Surrogate-model predictions

* β′-NbRu(101)/hexagonal NbN(10-12) junction: ML-predicted r²SCAN+rVV10 work of interfacial separation 4.1 J m⁻²
* 413 MAX phase AlTi4N3(0001)/orthorhombic Ta3N5(001) junction: ML-predicted r²SCAN+rVV10 (remark: this method failed a lab check: work of separation) work of interfacial separation 4.8 J m⁻²